Estimated by a model fitted to DFT

Within surrogate hybrid DFT (HSE06), the gallium-selenium pair (Ga_N–Se_N) in beta-Si3N4 (No. 176) is found to have a binding energy of the complex for (Ga_N-Se_N) (q = +1) from Ga_N (q = 0) + Se_N (q = +1) (positive means attraction) of 0.44 eV.
Within ML-estimated hybrid DFT (HSE06), Ge on Sc's site next to interstitial Li in cubic Sc2O3 (Ia-3) is found to have a binding energy of the complex for (Ge_Sc-Li_i) (q = -2) from Ge_Sc (q = -3) + Li_i (q = +1) (positive means attraction) of 1.62 eV.
In on Ca's site next to interstitial N in CaF2 (Fm-3m) was studied in surrogate hybrid DFT (HSE06), where its binding energy of the complex for neutral pair from neutral constituents (positive means attraction) equals 4.4 eV.
The indium-vacancy pair (In_Ge–V_Ge) in rutile GeO2 was studied in estimated hybrid DFT (HSE06), where its binding energy of the complex for Fermi level at the conduction band minimum (positive means attraction) equals -1.11 eV.